Surrogate-model predictions

Within ML-estimated r2SCAN+rVV10, Tl(0001) on TaC(110) (rock salt structure) (remark: this method has passed no lab check, and failed one on pairs that react) is found to have a separation work of 1.93 J/m2. Within ML-estimated r2SCAN+rVV10, orthorhombic Cu₃Al(001) covered by cubic titanium carbide (100) is found to have an ideal work of separation (W_sep) of 2.11 J/m2. Within ML-estimated r2SCAN+rVV10, Au(111) on LaInO3(010) (orthorhombic perovskite structure) (remark: this method failed a lab check: a work of adhesion's change between two substrates) is found to have a separation work of 1.47 J/m2. Within ML-estimated r2SCAN+rVV10, cubic lithium telluride (111) covered by hexagonal molybdenum ditelluride (0001) is found to have an ideal work of separation (W_sep) of 0.28 J/m2. P4/nmm ZrSiSe(001) on Fm-3m K2SnCl6(100) was studied in ML-estimated r2SCAN+rVV10 (remark: this method failed a lab check: work of separation), where its ideal work of separation (W_sep) equals 0.18 J/m2. P42/mnm RuO2(100) on R-3m KDyS2(10-14) was studied in ML-estimated r2SCAN+rVV10 (remark: this method failed a lab check: work of separation), where its ideal work of separation (W_sep) equals 1 J/m2. Within ML-estimated r2SCAN+rVV10, barium fluoride (110) (fluorite structure) with a lead(001) overlayer (remark: this method failed a lab check: a work of adhesion's change between two substrates) is found to have a separation work of 0.27 J/m2. Fm-3m ThN(100) on Pm-3m TbZn(111) was studied in ML-estimated r2SCAN+rVV10, where its ideal work of separation (W_sep) equals 2.15 J/m2. Within ML-estimated r2SCAN+rVV10, cubic lead(110) covered by orthorhombic divanadium carbide (110) is found to have an ideal work of separation (W_sep) of 3.13 J/m2. Within ML-estimated r2SCAN+rVV10, orthorhombic Cs₂P₃(001) covered by cubic silver(111) (remark: this method failed a lab check: work of separation) is found to have an ideal work of separation (W_sep) of 0.33 J/m2. Within ML-estimated r2SCAN+rVV10, F-43m LiAlSi(110) on Fm-3m PbSe(110) is found to have an ideal work of separation (W_sep) of 1.09 J/m2. tungsten(100) (Pm3̄n) covered by hexagonal palladium monotelluride (0001) was studied in ML-estimated r2SCAN+rVV10, where its ideal work of separation (W_sep) equals 3.94 J/m2.